Properties predicted by machine learning for materials that may not exist.

Task: estimate the ML-r2SCAN+rVV10 result for amorphous Ta45Ga42Nb13 oxide (remark: a learned potential made the glass).
Answer: formation energy per atom -2.63 eV/atom

Q: What does ML-DFT-r2SCAN give for monoclinic CaRuO5 (calcium ruthenium oxide) (space group Cc)?
A: The predicted band-gap energy is 0.68 eV.

Q: What does ML-r2SCAN+rVV10 give for a film of Pt (001) on RuSi (110) (remark: this method failed a lab check)?
A: The separation work is 4.53 J/m2.

Task: estimate the ML-DFT-r2SCAN result for Na2Al(SO4)F3 (space group Pbcn).
Answer: heat of formation -2.69 eV/atom

Q: What does ML-DFT-r2SCAN give for orthorhombic HfAlGe (hafnium aluminum germanide) (space group Fdd2)?
A: The plasma frequency ωp is 4.57 eV.

Task: estimate the ML-r2SCAN+U result for rhombohedral ordered Ba1.5Sr1.5CoAs3 (space group R-3) (remark: without LO-TO splitting).
Answer: maximum zone-center phonon frequency (no LO-TO splitting) 239 cm^-1

Task: estimate the ML-r2SCAN with hybrid band edges result for amorphous Ti1O1.22N0.52 on monolayer WS2 (remark: a learned potential made the glass; this method failed a lab check).
Answer: conduction-band offset ΔEc (Ti1O1.22N0.52 relative to WS2) -0.04 eV

Q: What does ML-r2SCAN+rVV10 give for CaNb2O4 (100) [Pbcm] on a Ca3GeO (110) [Imma] substrate (remark: this method failed a lab check)?
A: The ideal work of separation (W_sep) is 1.65 J/m2.

Q: What does ML-r2SCAN+rVV10 give for a film of In (101) on Al-terminated Ta2AlC (0001) (remark: this method failed a lab check)?
A: The separation work is 1.84 J/m2.

Q: What does an ML model of a dielectric-dependent hybrid with spin–orbit coupling give for the junction between Ba0.5Ca0.5HfO3 and KTa0.25Nb0.75O3, (001) orientation, at the in-plane lattice constant of K0.5Na0.5NbO3 (remark: this method failed a lab check)?
A: The conduction band offset of KTa0.25Nb0.75O3 with respect to Ba0.5Ca0.5HfO3 is -2.65 eV.

Q: What does ML-DFT-r2SCAN give for the (010) surface of AlVO4 (space group P2/c)?
A: The ionisation energy is 7.92 eV.

Q: What does ML-DD-RSH-CAM give for a Ni atom occupying a Zn lattice site in tetragonal CuZn2AlS4 (copper zinc aluminum sulfide) (space group I-42m) (remark: further charges may be stable)?
A: The trap level Et − Ev (+/0) is 0.97 eV.

Q: What does ML-DFT-r2SCAN give for monoclinic NaScP2O7 (space group C2) (remark: without LO-TO splitting)?
A: The maximum zone-center phonon frequency (no LO-TO splitting) is 1175 cm^-1.

Q: What does ML-r2SCAN+rVV10 give for cubic Al3BP4 (space group P-43m) (temperature: 300)?
A: The isotopically pure average lattice thermal conductivity at 300 K (r2SCAN, BTE) is 71 W/m-K.

Q: What does ML-r2SCAN+rVV10 give for amorphous As37S29Se34 (remark: a learned potential made the glass)?
A: The Young modulus is 14.2 GPa.

Task: estimate the ML-r2SCAN+rVV10 result for rhombohedral MgSc6In7Tl14 intermetallic (space group R-3).
Answer: bulk modulus B0 56 GPa

Task: estimate the ML-DFT-r2SCAN result for non-crystalline antimony-sulfur (49 at.% Sb and 51 at.% S) (remark: a learned potential made the glass).
Answer: ε(0) 23.7

Q: What does ML-r2SCAN+U give for tetragonal Ca4CoO5 (calcium cobalt oxide) (space group P4/mnc)?
A: The mh is 5.4 m_e.

Task: estimate the ML-DFT-r2SCAN result for ReTc on top of Al2O3 (remark: a learned potential made the glass; this method failed a lab check).
Answer: eWF 4.19 eV

Task: estimate the ML-r2SCAN+rVV10 result for triclinic AgTiNbO5 (silver titanium niobium oxide) (space group P1).
Answer: effective mass of electrons 1.50 m_e

Q: What does ML-r2SCAN+rVV10 give for two-layer SiS (remark: this method failed a lab check)?
A: The work of adhesion (Wad) is 0.282 J/m2.

Q: What does ML-DFT-r2SCAN give for Cd4In6Sb12Te (space group I-43m)?
A: The mh is 0.57 m_e.

Q: What does ML-HSE06 with spin–orbit coupling give for the junction between MgS0.5Se0.4375Te0.0625 and In0.6875Ga0.3125P0.5625Sb0.4375, (110) orientation, at the in-plane lattice constant of InP (remark: this method failed a lab check)?
A: The valence band offset of MgS0.5Se0.4375Te0.0625 with respect to In0.6875Ga0.3125P0.5625Sb0.4375 is -1.94 eV.

Q: What does ML-r2SCAN+rVV10 give for non-crystalline germanium-silicon-tellurium (10 at.% Ge, 7 at.% Si and 83 at.% Te) (remark: a learned potential made the glass)?
A: The Young modulus is 18.7 GPa.

Task: estimate the ML-r2SCAN+rVV10 with HSE06 band edges result for Fm-3m TaN(100) on P-1 HfZrO4(110) [baddeleyite (110)] (remark: this method failed a lab check).
Answer: n-type Schottky barrier height 0.93 eV

Q: What does ML-DFT-r2SCAN give for a dilute Hf solute in Rh?
A: The enthalpy of solution from the pure element is -2.62 eV.

Task: estimate the ML-DFT-r2SCAN result for the (001) surface of Al3OF7 (space group C2).
Answer: surface energy 1.04 J/m2

Task: estimate the ML-r2SCAN+rVV10 result for the Ir (100)/monolayer α-In2Se3 (tetrahedral In down) junction.
Answer: unrelaxed interfacial cleavage energy 2.89 J/m2

Task: estimate the ML-DFT-r2SCAN result for Hg16Ca15BO16Se16 (space group P1).
Answer: bulk modulus B0 49.5 GPa

Q: What does ML-r2SCAN+rVV10 with HSE06 band edges give for the ZnTe (110) [F-43m]/MgTe2 (110) [Pa-3] heterojunction, fit 2?
A: The valence band offset of ZnTe with respect to MgTe2 is 0.21 eV.

Task: estimate the ML-r2SCAN+rVV10 result for rhombohedral Lu2Se2S (space group R3m) (at 300 K).
Answer: lattice contribution to thermal conductivity in the isotopically pure limit 6.0 W/m-K

Task: estimate the ML-DFT-r2SCAN result for hexagonal Mg6CuIn2 intermetallic (space group P-62m).
Answer: electron-phonon resistivity at 300 K 12.5 μΩ·cm